compound & space group & functional & estimated VBM–CBM gap [eV] \\
\hline
Na$_3$CaFe$_2$(PO$_4$)$_3$ & R$\bar{3}$c, no. 167 & ML-r2SCAN+U & 3.22 \\
La6OsRhIr2 & P-3m1 & ML-r²SCAN & 0.00 \\
tetragonal Sc2TeSeS & P-4m2 & ML-r2SCAN+rVV10 & 0.51 \\
Sr$_3$ScInSb$_4$ & Cm, no. 8 & ML-r²SCAN & 0.32 \\
Sr$_2$CdGe$_3$(PO$_4$)$_6$ & P1, no. 1 & ML-r²SCAN & 4.76 \\
MnTl3N4 & P3m1 & ML-r²SCAN & 0.00 \\
Sr$_3$Mg$_3$Si$_2$TeS & Pnma, no. 62 & ML-r2SCAN+rVV10 & 0.48 \\
RhBi$_2$ & P2$_1$/m, no. 11 & ML-vdW-DF-cx & 0.00 \\